Within ML-HSE06, rhombohedral Al<sub>2</sub>Ga<sub>6</sub>N<sub>10</sub>NaTa [R3m] is found to have a predicted smallest direct gap of 2.76 eV.
Within ML-r²SCAN, orthorhombic BiRh<sub>4</sub>Sn<sub>2</sub>Y [Amm2] is found to have a σ<sub>abs</sub>/V for a small spherical nanoparticle in water at λ = 700–1350 nm of 5.37 μm²/μm³.
monoclinic As<sub>3</sub>La<sub>6</sub>MgPt<sub>11</sub>Zr<sub>2</sub> [Cm] was studied in ML-r²SCAN, where its total solar absorptance of an opaque surface equals 49.0 %.
orthorhombic CrF<sub>5</sub>Tl<sub>2</sub> [Immm] was studied in ML-r2SCAN+U shifted to the HSE06 gap, where its direct optical absorption onset E<sub>onset</sub> at 1 μm⁻¹ equals 4.89 eV.
rhombohedral LaPt<sub>2</sub>Y [R-3m] was studied in ML-r²SCAN, where its ħω of the lowest plasmon equals 11.4 eV.
Y2LaRh2 [Immm] was studied in ML-r²SCAN, where its single-crystal elastic constant C44 equals 13.3 GPa.
Within ML-r²SCAN, amorphous Fe53Co31Hf16 (remark: a learned potential made the glass) is found to have a mean coordination number (MCN) of 12.6.
Within ML-r²SCAN, monoclinic Au<sub>2</sub>Ca<sub>8</sub>In [C2/m] is found to have a spectral reflectance R(λ) at 633 nm of 65.4 %.
Pd2CuAs6 [Pca21] was studied in ML-r²SCAN (remark: probably metallic, and in good metals electrons carry most of the heat), where its κ<sub>min</sub> equals 0.794 W/(m K).
Within ML-r2SCAN+U, trigonal MgO<sub>9</sub>Sb<sub>2</sub>Sn<sub>3</sub> [P-3m1] (temperature: 300 K) is found to have a lattice thermal diffusivity (D<sub>lat</sub>) of 0.88 mm²/s.
Y3P2Se [Immm] was studied in ML-r2SCAN+rVV10, where its spectral reflectance R(λ) at 550 nm equals 25.5 %.
tetragonal As<sub>3</sub>InMg<sub>2</sub>Ni<sub>4</sub> [P-4m2] was studied in ML-r²SCAN, where its spectral reflectance R(λ) at 550 nm equals 45.1 %.
orthorhombic F<sub>3</sub>Hf<sub>4</sub>O<sub>3</sub>Si<sub>2</sub> [Cmcm] was studied in ML-HSE06, where its predicted smallest direct gap equals 0.84 eV.
tetragonal Rh<sub>9</sub>TiZr<sub>2</sub> [P4/mmm] was studied in ML-r²SCAN (remark: probably metallic, and in good metals electrons carry most of the heat), where its κ<sub>min</sub> equals 1.19 W/(m K).
orthorhombic Mg<sub>2</sub>PPd<sub>6</sub> [Immm] was studied in ML-r²SCAN, where its Im ε<sub>inter</sub> at ħω = 1 eV equals 35.9.
NaAs4O6I [P6/mmm] was studied in ML-r2SCAN+rVV10, where its energy separation ΔE to the next valence band equals 0.981 eV.